# Output of a DFT surrogate for real and hypothetical materials (not calculations)

[an ML model of a dielectric-dependent hybrid+SOC] PbZr0.25Ti0.75O3/SrHf0.75Ti0.25O3 on PbZr0.25Ti0.75O3(001) (remark: this method failed a lab check): conduction band lineup (SrHf0.75Ti0.25O3 measured from PbZr0.25Ti0.75O3) = 1.12 eV
[an ML model of a dielectric-dependent hybrid+SOC] Sr0.5Pb0.5Zr0.75Ti0.25O3–LaLuO3 heterointerface, coherently strained to (001)-oriented KTaO3 (remark: this method failed a lab check): conduction band lineup (LaLuO3 measured from Sr0.5Pb0.5Zr0.75Ti0.25O3) = 2.75 eV
[an ML model of a dielectric-dependent hybrid+SOC] SrZrxTi1−xO3 (x = 0.5)–KTaO3 heterointerface, coherently strained to (001)-oriented SrSnO3 (remark: this method failed a lab check): conduction band lineup (KTaO3 measured from SrZr0.5Ti0.5O3) = -0.75 eV
[an ML model of a dielectric-dependent hybrid+SOC] β-AlIn0.25Ga0.75O3/β-Ga2O3 on β-Al0.25Ga1.75O3(−201) (remark: this method failed a lab check): conduction band lineup (β-Ga2O3 measured from β-AlIn0.25Ga0.75O3) = -0.63 eV
[an ML model of a dielectric-dependent hybrid+SOC] La0.5Y0.5GaO3/KTa0.75Nb0.25O3 on BaHf0.25Ti0.75O3(001) (remark: this method failed a lab check): conduction band lineup (KTa0.75Nb0.25O3 measured from La0.5Y0.5GaO3) = -1.98 eV
[an ML model of a dielectric-dependent hybrid+SOC] KNbO3–BaxCa1−xTiO3 (x = 0.5) heterointerface, coherently strained to (001)-oriented BaTiO3 (remark: this method failed a lab check): conduction band lineup (Ba0.5Ca0.5TiO3 measured from KNbO3) = 0.54 eV
[an ML model of a dielectric-dependent hybrid+SOC] BaxSr1−xZrO3 (x = 0.5)–Ba0.5Sr0.5Hf0.75Ti0.25O3 heterointerface, coherently strained to (001)-oriented GdScO3 (remark: this method failed a lab check): conduction band lineup (Ba0.5Sr0.5Hf0.75Ti0.25O3 measured from Ba0.5Sr0.5ZrO3) = -0.70 eV
[an ML model of a dielectric-dependent hybrid+SOC] β-AlxBi1−xScO3 (x = 0.75)–β-Al0.5In0.25Ga1.25O3 heterointerface, coherently strained to (010)-oriented β-Ga2O3 (remark: this method failed a lab check): conduction band lineup (β-Al0.5In0.25Ga1.25O3 measured from β-Al0.75Bi0.25ScO3) = -0.56 eV
[an ML model of a dielectric-dependent hybrid+SOC] β-Al0.25In0.25Ga1.5O3–β-(InxGa1−x)2O3 (x = 0.125) heterointerface, coherently strained to (010)-oriented β-Al0.25Ga1.75O3 (remark: this method failed a lab check): conduction band lineup (β-In0.25Ga1.75O3 measured from β-Al0.25In0.25Ga1.5O3) = -0.23 eV
[an ML model of a dielectric-dependent hybrid+SOC] SrSnO3–SrZrO3 heterointerface, coherently strained to (001)-oriented La0.5Y0.5Ga0.75In0.25O3 (remark: this method failed a lab check): conduction band lineup (SrZrO3 measured from SrSnO3) = 1.54 eV
[an ML model of a dielectric-dependent hybrid+SOC] β-AlxIn1−xGaO3 (x = 0.75)–β-Al0.75In0.5Ga0.75O3 heterointerface, coherently strained to (001)-oriented β-Al0.75Ga1.25O3 (remark: this method failed a lab check): conduction band lineup (β-Al0.75In0.5Ga0.75O3 measured from β-Al0.75In0.25GaO3) = -0.44 eV
[an ML model of a dielectric-dependent hybrid+SOC] LaScO3–YGaxLu1−xO3 (x = 0.25) heterointerface, coherently strained to (001)-oriented BaHf0.25Ge0.75O3 (remark: this method failed a lab check): conduction band lineup (YGa0.25Lu0.75O3 measured from LaScO3) = 0.06 eV
[an ML model of a dielectric-dependent hybrid+SOC] BiGaxSc1−xO3 (x = 0.75)–LaAlxY1−xO3 (x = 0.5) heterointerface, coherently strained to (001)-oriented SrTiO3 (remark: this method failed a lab check): conduction band lineup (LaAl0.5Y0.5O3 measured from BiGa0.75Sc0.25O3) = 2.39 eV
[an ML model of a dielectric-dependent hybrid+SOC] AgNbO3–CaZrxTi1−xO3 (x = 0.75) heterointerface, coherently strained to (001)-oriented PrScO3 (remark: this method failed a lab check): conduction band lineup (CaZr0.75Ti0.25O3 measured from AgNbO3) = 1.51 eV
[an ML model of a dielectric-dependent hybrid+SOC] β-AlGaO3–β-AlxY1−xGaO3 (x = 0.75) heterointerface, coherently strained to (−201)-oriented β-Al0.25In0.25Ga1.5O3 (remark: this method failed a lab check): conduction band lineup (β-Al0.75Y0.25GaO3 measured from β-AlGaO3) = 0.02 eV
[an ML model of a dielectric-dependent hybrid+SOC] BiLuO3–Ba0.5Ca0.5Zr0.25Hf0.75O3 heterointerface, coherently strained to (001)-oriented LaScO3 (remark: this method failed a lab check): conduction band lineup (Ba0.5Ca0.5Zr0.25Hf0.75O3 measured from BiLuO3) = 0.90 eV
[an ML model of a dielectric-dependent hybrid+SOC] β-Al1.25Ga0.75O3/β-Al0.75In0.25GaO3 on β-Al0.5In0.25Ga1.25O3(−201) (remark: this method failed a lab check): conduction band lineup (β-Al0.75In0.25GaO3 measured from β-Al1.25Ga0.75O3) = -0.47 eV
[an ML model of a dielectric-dependent hybrid+SOC] β-Al1.25In0.25Ga0.5O3–β-Al1.5In0.25Ga0.25O3 heterointerface, coherently strained to (−201)-oriented β-Al0.5Ga1.5O3 (remark: this method failed a lab check): conduction band lineup (β-Al1.5In0.25Ga0.25O3 measured from β-Al1.25In0.25Ga0.5O3) = 0.24 eV
[an ML model of a dielectric-dependent hybrid+SOC] LaYO3–AgTaO3 heterointerface, coherently strained to (001)-oriented SrTiO3 (remark: this method failed a lab check): conduction band lineup (AgTaO3 measured from LaYO3) = -3.04 eV
[an ML model of a dielectric-dependent hybrid+SOC] β-(AlxGa1−x)2O3 (x = 0.375)–β-(InxGa1−x)2O3 (x = 0.25) heterointerface, coherently strained to (−201)-oriented β-Al1.5Ga0.5O3 (remark: this method failed a lab check): conduction band lineup (β-In0.5Ga1.5O3 measured from β-Al0.75Ga1.25O3) = -0.99 eV
[an ML model of a dielectric-dependent hybrid+SOC] β-Al1.5In0.25Ga0.25O3–β-(AlxGa1−x)2O3 (x = 0.375) heterointerface, coherently strained to (001)-oriented β-AlIn0.5Ga0.5O3 (remark: this method failed a lab check): conduction band lineup (β-Al0.75Ga1.25O3 measured from β-Al1.5In0.25Ga0.25O3) = -0.26 eV
[an ML model of a dielectric-dependent hybrid+SOC] BaHfxGe1−xO3 (x = 0.5)–BaTiO3 heterointerface, coherently strained to (001)-oriented PbSn0.5Ti0.5O3 (remark: this method failed a lab check): conduction band lineup (BaTiO3 measured from BaHf0.5Ge0.5O3) = -2.72 eV
[an ML model of a dielectric-dependent hybrid+SOC] SrHfO3/KNbO3 on NdScO3(001) (remark: this method failed a lab check): conduction band lineup (KNbO3 measured from SrHfO3) = -3.01 eV
[an ML model of a dielectric-dependent hybrid+SOC] β-Al0.5In0.25Ga1.25O3–β-AlInxGa1−xO3 (x = 0.5) heterointerface, coherently strained to (001)-oriented β-Al0.5Ga1.5O3 (remark: this method failed a lab check): conduction band lineup (β-AlIn0.5Ga0.5O3 measured from β-Al0.5In0.25Ga1.25O3) = -0.09 eV
[an ML model of a dielectric-dependent hybrid+SOC] β-(InxGa1−x)2O3 (x = 0.25)–β-(AlxIn1−x)2O3 (x = 0.75) heterointerface, coherently strained to (−201)-oriented β-In0.25Ga1.75O3 (remark: this method failed a lab check): conduction band lineup (β-Al1.5In0.5O3 measured from β-In0.5Ga1.5O3) = 1.11 eV
[an ML model of a dielectric-dependent hybrid+SOC] SrTiO3–LaGaxSc1−xO3 (x = 0.25) heterointerface, coherently strained to (001)-oriented BaTiO3 (remark: this method failed a lab check): conduction band lineup (LaGa0.25Sc0.75O3 measured from SrTiO3) = 2.72 eV
[an ML model of a dielectric-dependent hybrid+SOC] Sr0.5Pb0.5Zr0.25Hf0.75O3/Ba0.5Pb0.5Hf0.75Ti0.25O3 on BaZr0.5Ti0.5O3(001) (remark: this method failed a lab check): conduction band lineup (Ba0.5Pb0.5Hf0.75Ti0.25O3 measured from Sr0.5Pb0.5Zr0.25Hf0.75O3) = -0.72 eV
[an ML model of a dielectric-dependent hybrid+SOC] β-Al1.5In0.5O3/β-Al0.5Ga1.5O3 on β-Al0.75Ga1.25O3(−201) (remark: this method failed a lab check): conduction band lineup (β-Al0.5Ga1.5O3 measured from β-Al1.5In0.5O3) = -0.58 eV
[an ML model of a dielectric-dependent hybrid+SOC] β-(InxGa1−x)2O3 (x = 0.25)–β-(AlxGa1−x)2O3 (x = 0.75) heterointerface, coherently strained to (010)-oriented β-Al1.25Ga0.75O3 (remark: this method failed a lab check): conduction band lineup (β-Al1.5Ga0.5O3 measured from β-In0.5Ga1.5O3) = 2.18 eV
[an ML model of a dielectric-dependent hybrid+SOC] SrSnO3/Sr0.5Pb0.5ZrO3 on LaScO3(001) (remark: this method failed a lab check): conduction band lineup (Sr0.5Pb0.5ZrO3 measured from SrSnO3) = 1.46 eV
[an ML model of a dielectric-dependent hybrid+SOC] KNbO3–Sr0.5Pb0.5Sn0.75Ti0.25O3 heterointerface, coherently strained to (001)-oriented Ba0.5Sr0.5TiO3 (remark: this method failed a lab check): conduction band lineup (Sr0.5Pb0.5Sn0.75Ti0.25O3 measured from KNbO3) = 1.74 eV
[an ML model of a dielectric-dependent hybrid+SOC] β-Al1.25In0.5Ga0.25O3/β-Al1.5Ga0.5O3 on β-AlIn0.25Ga0.75O3(001) (remark: this method failed a lab check): conduction band lineup (β-Al1.5Ga0.5O3 measured from β-Al1.25In0.5Ga0.25O3) = 0.86 eV